Surrogate-model predictions for known or invented materials.

## amorphous As₄₉Te₂₉Se₂₂
ML-r2SCAN+rVV10 results
remark: a learned potential made the glass
density: 4.97 g cm⁻³

## Sr₃Si₂O₇ (I4/mmm, no. 139)
ML-r²SCAN results
G: 105 GPa

## (011̄)-oriented Bi₂CaB₄O₁₀ surface (P1̄, no. 2), from the bulk band edges
ML-r²SCAN results
ionization potential: 6.41 eV

## (611)-oriented anti-Th3P4-type Bi₃Pr₄ surface
ML-r2SCAN+rVV10 results
E_vac − EF: 3.14 eV

## P42/mnm FeGa3(001) on F-43m InAs(100)
ML-r2SCAN+rVV10 results
remark: this method failed a lab check
work of interfacial separation: 2.12 J m⁻²

## CaIrGa3 (Pm-3m)
ML-r²SCAN results
G: 55 GPa

## Sc₅S₈ (F4̄3m, no. 216)
ML-HSE06 results
predicted Eg: 0.00 eV

## Im-3 IrAs3(110) on P3221 SiO2(10-11), fit 2
ML-r2SCAN+rVV10 with HSE06 band edges results
VBM of the film relative to the substrate: 4.46 eV

## amorphous (TiO₂)₀.₉(SrO)₀.₁
ML-r2SCAN+rVV10 results
remark: a learned potential made the glass
formation energy per atom (E_form): -3.33 eV/atom

## Rh₂IrFe₇Sc₂O₁₈ (P3̄m1, no. 164)
ML-HSE06 results
ε(0): 17.3

## RuInSr₂O₆ (Fm3̄m, no. 225)
ML-HSE06+D3 results
predicted Eg: 2.47 eV

## (001)-oriented MoHgO₄ surface (C2/c, no. 15), from the bulk band edges
ML-HSE06 results
ionization potential: 8.27 eV

## ZnGeAs₂ (I4̄2d, no. 122), antimony on the germanium site
ML-HSE06 results
remark: further charges may be stable
ε(0/+) − Ev: 1.06 eV

## amorphous Ta₇₀Si₂₃Se₇
ML-r²SCAN results
remark: a learned potential made the glass
static dielectric constant: 18.8

## In₀.₅Ga₀.₅As₀.₅Sb₀.₅/In₀.₄₃₇₅Al₀.₄₃₇₅Ga₀.₁₂₅As₀.₈₇₅P₀.₁₂₅ heterojunction on a (001) GaAs substrate
ML-HSE06 with spin–orbit coupling results
remark: this method failed a lab check
CBM of the second layer relative to the first layer: 0.24 eV

## SnMn₄Te₃As₁₃ (P6₃/mmc, no. 194)
ML-r2SCAN+rVV10 results
G: 24.6 GPa

## amorphous (GeO₂)₀.₇₈(In₂O₃)₀.₂₂
ML-r2SCAN+rVV10 results
remark: a learned potential made the glass
formation energy per atom (E_form): -1.74 eV/atom

## Ag₄GdRbS₄ (Ama2, no. 40)
ML-r²SCAN results
bulk modulus: 44.9 GPa

## monoclinic zirconia(110)/gallium selenide (0001) [P6₃/mmc] interface
ML-r2SCAN+rVV10 with HSE06 band edges results
VBM of the film relative to the substrate: -1.17 eV

## In₂Eu₄N (Fmm2, no. 42)
ML-r²SCAN results
αV/3 at room temperature: 14.9 ppm/K

## C2S2 (Pbca)
ML-HSE06 with spin-orbit coupling where it matters, averaged at 300 K results
direction-averaged hole mass from HSE06: 2.94 m₀

## BeAu–N-terminated diamond(111) interface
ML-r2SCAN with HSE06 band edges results
remark: this method failed a lab check
φBn: 0.71 eV

## titanium monoselenide–gallium arsenide (110) interface
ML-r²SCAN results
interfacial energy σ: 0.78 J m⁻²

## V(110) on KBr(001) (rock salt structure)
ML-r2SCAN+rVV10 with HSE06 band edges results
φBn: 1.10 eV